Surrogate-model predictions

* rutile SnO2, Zr_Sn-Cr_i complex: ML-predicted HSE06 (remark: shallow levels aren't counted) +2/+1 ionization level above the VBM 2.36 eV
* monoclinic HfO2, Si-for-Hf substitution complexed with a vanadium interstitial: ML-HSE06 (remark: shallow levels aren't counted) ε(0/−) − E_v 4.44 eV
* orthorhombic Si2N2O, Ti_Si substitutional defect with P occupying one Si site as its nearest neighbour: estimated HSE06 (remark: shallow levels aren't counted) 0/-1 charge-state transition energy above the VBM 5.12 eV
* m-ZrO2, Be_Zr-Sc_Zr pair: ML-HSE06 (remark: shallow levels aren't counted) transition level above valence band (+1/0) 0.72 eV